Formula; Space group; Functional; Result
TiTbLa2O6; P2_1/c; ML-r2SCAN+U; hole mass 9.4 m_e
HfBiNpO6; P42nm; ML-r2SCAN meta-GGA; hole mass 7.6 m_e
KPbCaCl5; C2/c; ML-r2SCAN+U+rVV10; hole mass 2.00 m_e
Nb2Ca2O7; Cmcm; ML-HSE06 with spin-orbit coupling where it matters, averaged at 300 K, over all directions; mean hole mass in HSE06 2.56 mₑ